ML estimates for known or invented materials (not first-principles results):

According to ML-r2SCAN, the (10-14) surface of Mn8Si (R-3m) has a workfunction of 3.8 eV.

According to ML-r2SCAN, the Ba3RhIn3 (31-1) surface (C2/m) has a workfunction of 2.7 eV.